Estimates for ideal, clean interfaces

When Pr2O2S(0001) on top of TlInTe2(110) is calculated with estimated r2SCAN+rVV10, the ideal work of separation is 0.5 J m-2.

We ran estimated r2SCAN+rVV10 on Ba3SiO5(110) on top of YTaO4(001) and found that its ideal work of separation is 1.9 J m-2.